Output of a DFT surrogate for real and hypothetical materials (not calculations):

Q: What does ML-r2SCAN+rVV10 give for Fm-3m Pt(110) on Pnma LaYO3(001) (remark: this method failed a lab check)?
A: The work of separation is 2.14 J/m².

Task: estimate the ML-HSE06 result for IrZnMg2O6 (P2_1/m).
Answer: estimated band gap 1.41 eV

Q: What does ML-HSE06 give for BiTiSb (Cm)?
A: The estimated band gap is 0.00 eV.

Task: estimate the ML-HSE06 result for Ag5ClTe3 (C2/c).
Answer: estimated band gap 0.05 eV